| compound | symmetry | method | plasmonic figure of merit −ε′/ε″ at 633 nm |
|---|---|---|---|
| Ru2AlAs | P4/mmm | ML-DFT-r2SCAN | 0.0 |